{"compound": "Ca₂MgO₃", "space_group": "P3̄m1", "system": "F_O, in the growth limit that most favours this defect", "method": "ML-r2SCAN with HSE06 band edges", "remark": "further charges may be stable", "defect formation energy E^f for a mid-gap Fermi level [eV]": -0.78}
{"compound": "stibiocolumbite (NbSbO₄)", "system": "Ni_Nb, in the growth limit that most favours this defect", "method": "ML-r2SCAN with HSE06 band edges", "remark": "further charges may be stable", "defect formation energy E^f for a mid-gap Fermi level [eV]": 1.24}
{"compound": "ordered In₀.₅Ga₀.₅P", "space_group": "I4̄2d", "system": "Mg_In, in the growth limit that most favours this defect", "method": "ML-r2SCAN with HSE06 band edges", "remark": "further charges may be stable", "defect formation energy E^f for a mid-gap Fermi level [eV]": 0.25}
{"compound": "defect-spinel Al₂S₃", "system": "Be_Al, in the growth limit that most favours this defect", "method": "ML-r2SCAN with HSE06 band edges", "remark": "further charges may be stable", "defect formation energy E^f for a mid-gap Fermi level [eV]": 0.44}
{"compound": "Cu₃PSe₃S", "space_group": "Cm", "system": "Hᵢ, in the growth limit that most favours this defect", "method": "ML-r2SCAN with HSE06 band edges", "remark": "further charges may be stable", "defect formation energy E^f for a mid-gap Fermi level [eV]": 1.72}
{"compound": "PbZrO3", "space_group": "Pbam", "system": "Sn on Pb's site", "method": "an ML model of the study of a defect (r2SCAN, against HSE06's band edges, with one trapped carrier's self-interaction removed)", "remark": "further charges may be stable", "defect formation enthalpy at mid-gap E_F under the growth conditions most favourable to the defect [eV]": 0.94}
{"compound": "RuSeS", "space_group": "P2₁3", "system": "vanadium dopant on a ruthenium site", "method": "an ML model of the study of a defect (r2SCAN, against HSE06's band edges)", "remark": "further charges may be stable", "defect formation enthalpy at mid-gap E_F under the growth conditions most favourable to the defect [eV]": 0.56}
{"compound": "MnO", "space_group": "C2/m", "system": "Oᵢ", "method": "an ML model of the study of a defect (r2SCAN+rVV10, against HSE06's band edges)", "remark": "further charges may be stable", "defect formation enthalpy at mid-gap E_F under the growth conditions most favourable to the defect [eV]": 1.41}
{"compound": "AcP3", "space_group": "C2/m", "system": "Pd on P's site, in the growth that favours it most", "method": "ML-r2SCAN with HSE06 band edges", "remark": "further charges may be stable", "defect formation energy E^f for a mid-gap Fermi level [eV]": 1.56}
{"compound": "ScAl₇Se₁₂", "space_group": "Cc", "system": "Vac_Se, in the growth limit that most favours this defect", "method": "ML-r2SCAN with HSE06 band edges", "remark": "further charges may be stable", "defect formation energy E^f for a mid-gap Fermi level [eV]": 1.62}
{"compound": "cubic CaF₂", "system": "Hᵢ, in the growth limit that most favours this defect", "method": "ML-r2SCAN with HSE06 band edges", "remark": "further charges may be stable", "defect formation energy E^f for a mid-gap Fermi level [eV]": 1.91}
{"compound": "SrSiO3", "space_group": "Pm-3m", "system": "Fe on Si's site", "method": "an ML model of the study of a defect (r2SCAN, against HSE06's band edges)", "remark": "further charges may be stable", "defect formation enthalpy at mid-gap E_F under the growth conditions most favourable to the defect [eV]": -1.17}